Estimated by a model fitted to DFT

compound, case, method, remark, result
4H-SiC, complex of aluminum on the silicon site and an In_Si substitution, ML-predicted HSE06, shallow levels aren't counted, "0/-1 level, VBM-referenced 0.35 eV"
ferroelectric orthorhombic HfO₂, titanium incorporated on the hafnium sublattice neighboring a vanadium interstitial defect, surrogate HSE06 hybrid DFT, shallow levels aren't counted, triple donor level (+2/+3) above Ev 2.68 eV
α-quartz SiO2, 1NN complex of K at an interstitial site with the Si vacancy, surrogate HSE06, shallow levels aren't counted, ε(0/-1) − E_V 3.03 eV